Values estimated by a neural network for possibly hypothetical materials (not first-principles results):

compound; space group; method; remark; highest phonon wavenumber at q = 0 (without LO–TO splitting) [cm-1]
La3NpO4(OH)2; P21; ML-r²SCAN; without LO-TO splitting; 1698
Li2Mg22Ge3Se8S18; P-1; ML-r²SCAN+rVV10; without LO-TO splitting; 388